Surrogate-model predictions for real and hypothetical materials (not calculations):

Eu<sub>2</sub>LiCsO<sub>4</sub> (No. 63) / ML-DFT-r2SCAN / mean sound speed 2.8 km/s
Zr<sub>2</sub>Cu<sub>2</sub>SrO<sub>7</sub> (No. 62) / ML-r2SCAN+U / magnetisation 0.00 T
AuTl<sub>3</sub>O<sub>6</sub> (No. 2) / ML-r2SCAN shifted to the HSE06 gap / refractive index at long wavelengths 2.6
As5Au3Co3TbTi3 (P4/mmm, No. 123) / ML-DFT-r2SCAN / elastic constant (C33) 201 GPa